{"formula": "Y4Se3S4", "sg": "No. 12", "case": "S vacancy (V_S), in the growth regime where the defect forms most readily", "xc": "ML-r2SCAN+rVV10 with HSE06 band edges", "remark": "further charges may be stable", "formation energy with Fermi level in mid gap [eV]": 1.63}